Estimates, from a fitted model

Columns: ML-estimated band gap [eV]; ML-estimated optical dielectric constant; ML-estimated formation energy [eV/atom]; ML-estimated bulk modulus B [GPa]; ML-estimated Debye θ [kelvin]
CaTa$_2$Ag$_2$O$_7$ (I4/mmm, #139): 3.27, 4.78, -2.45, 130, 372
NaSn2N3: 1.82, 5.4, -0.16, 115, 440
K$_{0.25}$Rb$_{0.75}$GeBiS$_4$: 1.99, 6.1, -0.69, 20.7, 190
Ca$_3$MoN$_4$: 2.66, 5.1, -1.12, 82, 427
K$_4$HgSe$_3$: 2.19, 3.85, -1.11, 18.9, 155
Cs$_3$AsS$_3$: 3.04, 3.67, -1.16, 14.9, 138
Cs$_2$HgH$_4$Se$_{1.94}$S$_{0.06}$O$_2$: 2.33, 3.56, -0.91, 16.3, 140
Rb$_{13}$Ag$_3$Pb$_3$Se$_{11}$: 1.83, 4.43, -1.02, 18.1, 139
LaTaGeO$_6$: 4.43, 4.15, -2.98, 141, 417
CoTa1.94Ir0.06O5.85N0.1: 3.03, 5.1, -2.63, 212, 454
NaNiV3O9: 1.81, 4.08, -2.21, 58, 415
YSeO$_3$F (P2$_1$/m, #11): 4.91, 3.02, -2.63, 60, 309
Er$_{0.96}$Tb$_{0.04}$TaO$_4$: 5.05, 4.35, -3.57, 173, 408
Li$_2$Te$_4$Hg$_3$: 1.07, 9.9, -0.47, 30.4, 143
Zn$_{0.5}$Li$_{0.5}$Ga$_{1.9}$Ge$_{0.1}$N$_3$: 2.94, 4.99, -0.58, 164, 577
Rb$_2$P$_2$PtSe$_6$: 1.62, 5.4, -0.67, 16.5, 146